Estimated by a model fitted to DFT

[surrogate HSE06] monoclinic HfO2 (P21/c), nearest-neighbour pair of substitutional Li on the Hf site and a single Na atom replacing Hf: binding energy associated with Li_Hf(0) + Na_Hf(-1) → Li_Hf–Na_Hf(-1) = 1.42 eV
[ML-HSE06] bixbyite In2O3, Ni_i interstitial beside an extra, interstitial H atom: E_B (neutral) = 0.27 eV
[ML-HSE06] α-quartz SiO2, single Be atom replacing Si next to the Be interstitial: binding energy (positive if they attract) (Be_Si(-1) + Be_i(+2) → Be_Si–Be_i(+1)) = 4 eV
[ML-HSE06] zinc-blende SiGe (F-43m), Bi at a site normally held by Si directly beside interstitial C, an ordered alloy: binding energy in the neutral charge state = 0.92 eV
[ML-estimated HSE06] wurtzite AlN (P63mc), one Fe atom in an interstitial position directly beside the Ti-on-Al substitution: defect-pair binding energy for Ti_Al(0) + Fe_i(0) → Ti_Al–Fe_i(0) = 0.67 eV
[surrogate HSE06] hexagonal La2O3 (P-3m1), N at an O site next to W at a La site: complex binding energy, N_O(-1) + W_La(-3) → N_O–W_La(-4) = 0.18 eV
[estimated HSE06] α-GaN, Ca_Ga-P_Ga pair: binding energy for all-neutral constituents = 3.65 eV
[surrogate HSE06] zinc-blende BAs, C_As-S_As pair: charge-conserving binding energy for C_As(-1) + S_As(+1) → C_As–S_As(0) = 0.6 eV
[ML-HSE06] BN (F-43m), Mo on B's site next to Zr on B's site: fixed-charge binding energy (q = -1) = 1.96 eV
[ML-HSE06] rutile GeO2, first-neighbour pair formed by a single F interstitial and the N-on-O substitution: equilibrium binding energy at mid-gap = 0.19 eV
[surrogate HSE06] 3C-SiC (F-43m), nearest-neighbor pair of a Cr_i interstitial and a vacant C site: neutral-state association energy = 3.02 eV
[estimated HSE06] silicon, single H interstitial directly beside an interstitial Be atom: binding energy, neutral complex from neutral partners = 1.55 eV